Machine-learning estimates, not calculations

Within estimated HSE06, F on C's site next to Sb on Si's site in 4H-SiC is found to have a binding energy when E_F lies at mid-gap of 0.9 eV.